# Values estimated by a neural network (not calculations)

When HfCo4Zn8 (P-6m2, no. 187) is calculated with ML-DFT (r2SCAN), the 700–1350 nm absorption cross section per volume of a sphere in water in the small-particle limit is 4.37 μm²/μm³.
We ran ML-DFT (r2SCAN) on La3YAl2 (Pmc2_1, no. 26) and found that its 700–1350 nm absorption cross section per volume of a sphere in water in the small-particle limit is 4.25 μm²/μm³.
When La2Pd3Si2 (C2/m, no. 12) is calculated with ML-DFT (r2SCAN), the 700–1350 nm absorption cross section per volume of a sphere in water in the small-particle limit is 5.99 μm²/μm³.
When Ag2Te2S3 (P-1, no. 2) is calculated with ML-r2SCAN+rVV10, the 700–1350 nm absorption cross section per volume of a sphere in water in the small-particle limit is 5.39 μm²/μm³.
We ran ML-r2SCAN+rVV10 on ScLaS2 (Pm) and found that its 700–1350 nm absorption cross section per volume of a sphere in water in the small-particle limit is 10.5 μm²/μm³.
When SrSnCu (C2/m) is calculated with ML-DFT (r2SCAN), the 700–1350 nm absorption cross section per volume of a sphere in water in the small-particle limit is 6.61 μm²/μm³.
When Ba3SrGa2Ge6Au16 (P1) is calculated with ML-DFT (r2SCAN), the 700–1350 nm absorption cross section per volume of a sphere in water in the small-particle limit is 5.36 μm²/μm³.
We ran ML-DFT (r2SCAN) on Sr3CoCu2 (Cmmm, no. 65) and found that its 700–1350 nm absorption cross section per volume of a sphere in water in the small-particle limit is 7.75 μm²/μm³.
When BiLa2Co (Cmcm, no. 63) is calculated with ML-DFT (r2SCAN), the 700–1350 nm absorption cross section per volume of a sphere in water in the small-particle limit is 5.15 μm²/μm³.
We ran ML-DFT (r2SCAN) on YIn5 (F-43m, no. 216) and found that its 700–1350 nm absorption cross section per volume of a sphere in water in the small-particle limit is 1.99 μm²/μm³.
When Ca2Ni3Si2 (Cmcm, no. 63) is calculated with ML-DFT (r2SCAN), the 700–1350 nm absorption cross section per volume of a sphere in water in the small-particle limit is 6.11 μm²/μm³.
When Ca2LaCu2Zn2Co4 (Immm, no. 71) is calculated with ML-DFT (r2SCAN), the 700–1350 nm absorption cross section per volume of a sphere in water in the small-particle limit is 4.89 μm²/μm³.
When AgSn6In5 (C2/m) is calculated with ML-DFT (r2SCAN), the 700–1350 nm absorption cross section per volume of a sphere in water in the small-particle limit is 1.55 μm²/μm³.
When Mn6Ru5Ir (Immm, no. 71) is calculated with ML-DFT (r2SCAN), the 700–1350 nm absorption cross section per volume of a sphere in water in the small-particle limit is 4.19 μm²/μm³.
When ScAg2Sn (Cm) is calculated with ML-DFT (r2SCAN), the 700–1350 nm absorption cross section per volume of a sphere in water in the small-particle limit is 4.87 μm²/μm³.
When RhPd9Pt2 (P-3, no. 147) is calculated with ML-DFT (r2SCAN), the 700–1350 nm absorption cross section per volume of a sphere in water in the small-particle limit is 2.51 μm²/μm³.
When ZrNb2Si (Cmcm, no. 63) is calculated with ML-DFT (r2SCAN), the 700–1350 nm absorption cross section per volume of a sphere in water in the small-particle limit is 4.26 μm²/μm³.
We ran ML-DFT (r2SCAN) on RhPtPSn (F-43m, no. 216) and found that its 700–1350 nm absorption cross section per volume of a sphere in water in the small-particle limit is 6.33 μm²/μm³.
We ran ML-DFT (r2SCAN) on Mg3Ag4Zn4 (I4/mmm, no. 139) and found that its 700–1350 nm absorption cross section per volume of a sphere in water in the small-particle limit is 3.08 μm²/μm³.
We ran ML-DFT (r2SCAN) on Y2Pd2Cu (C2/m, no. 12) and found that its 700–1350 nm absorption cross section per volume of a sphere in water in the small-particle limit is 6.08 μm²/μm³.
We ran ML-DFT (r2SCAN) on Sr14CoIr14Pt11 (C2/c) and found that its 700–1350 nm absorption cross section per volume of a sphere in water in the small-particle limit is 4.69 μm²/μm³.
We ran ML-r2SCAN+U on SiEu2NiO5 (Immm, no. 71) and found that its 700–1350 nm absorption cross section per volume of a sphere in water in the small-particle limit is 5.04 μm²/μm³.
When P2AuBi4 (Fd-3m, no. 227) is calculated with ML-r2SCAN+rVV10, the 700–1350 nm absorption cross section per volume of a sphere in water in the small-particle limit is 4.01 μm²/μm³.
When SrSc6Si2 (P4/mmm, no. 123) is calculated with ML-DFT (r2SCAN), the 700–1350 nm absorption cross section per volume of a sphere in water in the small-particle limit is 6.32 μm²/μm³.